Predictions of a model fitted to DFT for real and hypothetical materials (not first-principles results).

crystal & symmetry & theory & electronic contribution to the polarizability [Å³ per formula unit] \\
\hline
orthorhombic K$_2$Cr$_2$Si$_3$S$_{10}$ & No. 43 & ML-DFT-HSE06 & 48.5 \\
orthorhombic CdTi$_2$O$_5$ & No. 59 & ML-DFT-HSE06 & 12.5 \\